Values estimated by a neural network for known or invented materials (not first-principles results).

With ML-r2SCAN meta-GGA, we obtain for the (211) surface of Ga2O3 [Im-3m] an energy of occupied surface states above the valence band maximum of 0.57 eV.
Calculations on the SiS2 (110) surface [#122] with ML-r2SCAN meta-GGA yield an energy of occupied surface states above the valence band maximum of 0.71 eV.
With ML-r2SCAN meta-GGA, we obtain for the (10-10) surface of Y6SO12 [R-3] an energy of occupied surface states above the valence band maximum of 0.365 eV.
Calculations on the (110) surface of BiPO4 [Pnma] with ML-r2SCAN+U yield an energy of occupied surface states above the valence band maximum of 0.370 eV.
With ML-r2SCAN meta-GGA, we obtain for the (100) surface of CsFeO2 [Pna21] an energy of occupied surface states above the valence band maximum of 0.435 eV.
With ML-r2SCAN meta-GGA, we obtain for the ErBO3 (130) surface [#63] an energy of occupied surface states above the valence band maximum of 0.386 eV.
With ML-r2SCAN meta-GGA, we obtain for the TbWO4F (010) surface [#14] an energy of occupied surface states above the valence band maximum of 0.193 eV.
Calculations on the (011) surface of C14H8N2O2 [P21/c] with ML-r2SCAN meta-GGA yield an energy of occupied surface states above the valence band maximum of 0.269 eV.
Calculations on the AuSrF5 (310) surface [#15] with ML-r2SCAN+U yield an energy of occupied surface states above the valence band maximum of 0.323 eV.
Calculations on the AlSi8As (11-20) surface [#160] with ML-r2SCAN meta-GGA yield an energy of occupied surface states above the valence band maximum of 0.184 eV.
Calculations on the LiAlBF7 (001) surface [#63] with ML-r2SCAN meta-GGA yield an energy of occupied surface states above the valence band maximum of 0.84 eV.
With ML-r2SCAN meta-GGA, we obtain for the CdAl2O4 (310) surface [#86] an energy of occupied surface states above the valence band maximum of 0.88 eV.